Estimated by a model fitted to DFT

| Formula | Method | Remark | Work of separation [J/m²] |
|---|---|---|---|
| TiRe(100)/BaF2(111) interface | ML-predicted r2SCAN+rVV10 | this method failed a lab check: work of separation | 0.89 |
| Pm-3m YMg(100) on P-62m Pd2Ge(10-10) | ML-predicted r2SCAN+rVV10 | - | 3.45 |
| TiAl(101) on YF3(001) (β-YF3 structure) | ML-predicted r2SCAN+rVV10 | this method failed a lab check: a work of adhesion's change between two substrates | 0.74 |
| Tl(10-10)/YNi2(111) interface | ML-predicted r2SCAN+rVV10 | - | 2.3 |
| Ni3S2(10-11)/PtSi(100) interface | ML-predicted r2SCAN+rVV10 | - | 1.63 |
| Sm2O2S(0001)/CuGaSe2(101) interface | ML-predicted r2SCAN+rVV10 | - | 0.58 |
| PdHg(110)/NdZn(111) interface | ML-predicted r2SCAN+rVV10 | - | 2.55 |
| TbTe(100)/Ru(10-10) interface | ML-predicted r2SCAN+rVV10 | - | 2.84 |
| Im-3m Cs(100) on Pnnm PtO2(110) | ML-predicted r2SCAN+rVV10 | this method failed a lab check: work of separation | 2.39 |
| P63mc MoN(10-10) on Imm2 Cu2GeTe3(010) | ML-predicted r2SCAN+rVV10 | - | 1.14 |
| Pnnm FeAs2(010) on I-42d CuBSe2(101) | ML-predicted r2SCAN+rVV10 | - | 0.72 |
| Lu(0001)/HoTe(100) interface | ML-predicted r2SCAN+rVV10 | - | 1.77 |
| HfB2(10-11)/tetragonal GeO2(110) interface | ML-predicted r2SCAN+rVV10 | this method failed a lab check: work of separation | 1.74 |
| BaMoO3(100)/ZrSe3(001) interface | ML-predicted r2SCAN+rVV10 | this method failed a lab check: work of separation | 1.38 |
| HgPo(100)/K3AuO(110) interface | ML-predicted r2SCAN+rVV10 | this method failed a lab check: work of separation | 0.54 |
| Ti3O(10-10)/RhF3(01-12) interface | ML-predicted r2SCAN+rVV10 | this method failed a lab check: work of separation | 6.01 |
| Ti2AlC(0001)/hexagonal Si3N4(10-10) interface | ML-predicted r2SCAN+rVV10 | this method failed a lab check: work of separation | 4.21 |
| F-43m GaAs(100) on Fm-3m Na2S(111) | ML-predicted r2SCAN+rVV10 | - | 0.65 |
| Al(111)/Ca4As2O(001) interface | ML-predicted r2SCAN+rVV10 | this method failed a lab check: work of separation | 0.96 |
| BaAg5(0001)/HfB2(0001) interface | ML-predicted r2SCAN+rVV10 | - | 3.36 |
| AcH2(110)/CdSiAs2(101) interface | ML-predicted r2SCAN+rVV10 | this method failed a lab check: work of separation | 1.53 |
| Ga(010)/orthorhombic perovskite-structured CaTiO3(100) | ML-predicted r2SCAN+rVV10 | this method failed a lab check: a work of adhesion's change between two substrates | 0.83 |
| Fm-3m Co2MnGa(111) on P-6m2 NbN(10-11) | ML-predicted r2SCAN+rVV10 | - | 4.28 |
| ScGe2(010)/YB12(110) interface | ML-predicted r2SCAN+rVV10 | - | 2.75 |